Pt3Si on O-terminated diamond(001) was studied in ML-r²SCAN, where its interfacial energy γ equals -0.98 J/m2.

Within ML-r²SCAN, Ba₂CeO₄ (space group Pbam, orthorhombic) is found to have a low-frequency dielectric constant of 19.9.